# Estimates from a network trained on simulations for possibly hypothetical materials (not first-principles results)

| Crystal | Symmetry | Method | Surface energy per unit area [J/m²] |
|---|---|---|---|
| C1 Sn1 W3(1 3 0) surface | Cmcm | ML-DFT (r2SCAN) | 1.21 |